Surrogate-model predictions for possibly hypothetical materials (not calculations):

Task: estimate the ML-r2SCANh result for TiN (Fm-3m).
Answer: estimated band gap 0.00 eV

Task: estimate the ML-DFT-r2SCAN result for hexagonal Rb$_{5}$DyO$_{4}$ (#174) (remark: 4f levels left out).
Answer: estimated band gap 1.94 eV

Task: estimate the ML-DFT-r2SCAN result for tetragonal Ru$_{2}$Pd$_{9}$Au (#123).
Answer: estimated band gap 0.00 eV

Task: estimate the ML-DFT-r2SCAN result for triclinic ordered ZnGa$_{2}$GeAs$_{1.2}$P$_{2.8}$ (#1).
Answer: estimated band gap 1.44 eV

Q: What does ML-DFT-r2SCAN give for orthorhombic ScPt$_{2}$Al (#59)?
A: The estimated band gap is 0.00 eV.

Q: What does ML-DFT-r2SCAN give for tetragonal ScAg$_{6}$ (#125)?
A: The estimated band gap is 0.00 eV.

Task: estimate the ML-r2SCAN+rVV10 result for monoclinic AuRb$_{3}$Ga$_{4}$S$_{6}$ (#12).
Answer: estimated band gap 2.05 eV

Task: estimate the ML-r2SCAN+U result for orthorhombic Co$_{2}$HfWO$_{8}$ (#65).
Answer: estimated band gap 1.12 eV

Task: estimate the ML-DFT-r2SCAN result for trigonal BaGa$_{2}$Si$_{2}$O$_{8}$ (#164).
Answer: estimated band gap 4.72 eV

Task: estimate the ML-DFT-r2SCAN result for Ba4Ag4Ge2Te9 (P21).
Answer: estimated band gap 0.65 eV

Q: What does ML-DFT-r2SCAN give for tetragonal Ca$_{3}$Mn$_{3}$Fe$_{9}$CoGe$_{7}$ (#119)?
A: The estimated band gap is 0.00 eV.

Q: What does ML-r2SCAN+U+rVV10 give for rhombohedral Ti$_{2}$InSb$_{2}$NO$_{10}$ (#146)?
A: The estimated band gap is 2.05 eV.

Q: What does ML-r2SCAN+U give for CaNbO3F (P21/m)?
A: The estimated band gap is 4.35 eV.

Task: estimate the ML-DFT-r2SCAN result for hexagonal Fe$_{3}$GaSb (#187).
Answer: estimated band gap 0.00 eV

Q: What does ML-r2SCAN+rVV10 give for CaGeAs (P21/c)?
A: The estimated band gap is 0.00 eV.

Q: What does ML-DFT-r2SCAN give for monoclinic KAu (#4)?
A: The estimated band gap is 0.19 eV.